Estimated by a model fitted to DFT

Q: What does estimated HSE06 give for hafnium replacing a lanthanum atom next to lithium at an aluminum site in rhombohedral perovskite LaAlO3?
A: The binding energy (positive if they attract) (Hf_La(+1) + Li_Al(+2) → Hf_La–Li_Al(+3)) is 0.19 eV.